At the ML-r2SCAN+U and HSE06 level, orthorhombic Ni3Sb2O7 (space group Fddd, #70) shows an elastic tensor component C12 of 102 GPa. According to ML-r2SCAN, tetragonal Sc2CoGa8 (space group P4/mmm, #123) has a density ρ of 6.57 g/cm^3. At the ML-r2SCAN level, orthorhombic Mg6Ag2Al (space group Immm, #71) shows a reflectance (λ = 650 nm) of 84.4 %. According to ML-r2SCAN, monoclinic ordered Sc3NbSb1.5As4.5 (space group C2/c, #15) has an elastic tensor component C44 of 57.5 GPa. At the ML-r2SCAN level, tetragonal Sc3TaAl20B20 (space group P4mm, #99) shows a root mean square (RMS) electron velocity on the Fermi surface of 5.35 ×10⁵ m/s. At the ML-r2SCAN level, tetragonal Zr2CoCu2 (space group P4/mbm, #127) shows a DOS at E_F with SOC of 0.68 per eV per atom. According to ML-r2SCAN+rVV10, orthorhombic Ca2YInSe4S7 (space group Cmc21, #36) has a DOS effective mass m*_DOS (holes) of 2.14 mₑ. According to ML-r2SCAN with HSE06 band edges, a Br_i center in monoclinic CsNbOBr4 (space group C2, #5) (remark: further charges may be stable) has a (0/−) level's depth below the conduction band minimum of 1.15 eV.